Neither calculated nor measured, every value below is a machine-learned model's estimate of what the named method would find. Some random noise has been added.

In the ML-HSE06 description of a complex of a Zn dopant on a Ge site and a Hf dopant on a Si site in zinc blende SiGe (F-43m, chemically ordered alloy), the Eb (positive if bound) for neutral defects is 0.9 eV.
As for the nitrogen–silver complex (N_O–Agᵢ) in monoclinic zirconium dioxide, the pairing energy (positive = bound) for neutral pair from neutral constituents with ML-HSE06 comes out at 3.1 eV.
ML-r2SCAN+rVV10 predicts the work of adhesion (energy per area to part the interface into relaxed surfaces, leaving the impurity where the energy is lower) for Rh(111)/ZrO2(-111) (baddeleyite type) with Cl at a dose of 1.1e15 cm^-2 between film and substrate (remark: this method failed a lab check: a work of adhesion's change between two substrates) to be about 0.6 J/m2.
Modelling an interface between Sr (fcc) and Ge(001) containing the C-on-Ge substitution (remark: an idealized interface) with ML-r2SCAN, one finds that the segregation energy (energy change on moving the dopant from inside the semiconductor to its most stable interface site) is -0.65 eV.
In ML-HSE06, the complex binding energy (neutral pair from neutral constituents, positive = bound) associated with a bromine–zirconium defect pair (Br(Ge)–Zr(i)) in zinc-blende Si0.5Ge0.5 (ordered alloy structure) is 2.6 eV.
Within the ML-r2SCAN approximation, the bulk-to-interface segregation energy for As on a host lattice site at the plane of contact between PtZn and Si(001) (remark: an idealized interface) takes the value -0.8 eV.
In this work, the pair binding energy (> 0 is attractive) for neutral defects for a vacancy on the In sublattice adjacent to Hf incorporated on the In sublattice in bixbyite indium(III) oxide (Ia3̄) at the ML-HSE06 level is 2.1 eV.
Evaluating the complex binding energy (neutral pair from neutral constituents, positive if bound) for the manganese interstitial neighboring a substitutional magnesium dopant in diamond-cubic Ge (Fd-3m) with ML-HSE06 gives 1.5 eV.
The work of separation after relaxation obtained with ML-r2SCAN+rVV10 for Cu(111) on Si-terminated X1 oxyorthosilicate-structured La2SiO5(010) with 7.3 atoms of H per square nanometre where the two meet (remark: this method failed a lab check: a work of adhesion's change between two substrates) is 0.8 J/m2.
Modelling Bi on Sn's site next to Re on Sn's site in rutile SnO2 (P42/mnm) with ML-HSE06, one finds that the Eb for neutral defects (positive = bound) is 2.96 eV.
Within ML-r2SCAN, the relaxed adhesion energy (work per area to split the interface, minimized over which surface keeps the impurity) for Ru(0001) in contact with Si3N4(10-10) (β-silicon nitride type) across an interface containing O impurities at 3.4e14 cm⁻² (remark: not checked against measurements) comes to about 1.3 J/m2.
In this work, the pair binding energy (neutral pair from neutral constituents, > 0 is attractive) for Cl_i-Ru_i in cubic In2O3 at the ML-HSE06 level is 2.4 eV.
The ML-HSE06 data give the E_bind (neutral defects, energy cost of separating the pair) for a pair made of an interstitial Cr atom and a substitutional F impurity at the Se site in cubic zinc(II) selenide as 0.7 eV.
The ML-HSE06 data give the interstitial-to-cluster binding energy for Si-I containing interstitial Ti attached to a vacancy with three In on neighbouring lattice sites (remark: all defects neutral) as about 1.2 eV.
For the relaxed work of separation (cost per unit area of detaching the film, with the impurity on the more favourable face) of the Rh(111)/X1 oxyorthosilicate-structured La2SiO5(100) interface after the addition of H at a coverage of 0.18 ML (remark: this method failed a lab check: a work of adhesion's change between two substrates), ML-r2SCAN+rVV10 yields 1.16 J/m2.
For the Mg-on-Si substitution at the interface of TaC on Si(110) (remark: an idealized interface), ML-r2SCAN gives the segregation energy (dopant energy at the best interface site minus that inside the semiconductor) as -3.3 eV.
